Estimates, from a fitted model

At room temperature, BaSm0.8La1.2Te4 has an ML-estimated fundamental gap of 1.3 eV. The room-temperature ML-estimated band gap for Gd(LuTe2)3 is approximately 0.30 eV. Take the ML-estimated band gap E_g of SmIn0.08Sc0.92O3 to be 5.38 eV. The material of interest, SrC2P2O2, has an ML-estimated bandgap of 2.9 eV. Ni0.95Co0.05IrO4's room-temperature ML-estimated band gap is 0.56 eV. Chapter 3 focuses on Rb0.85Cs0.15HS, with an ML-estimated forbidden gap of 4.4 eV. As for EuBS3, its ML-estimated E_g is 1.91 eV. At ambient conditions the ML-estimated band gap of NbTl3S4 is 2.28 electron volts.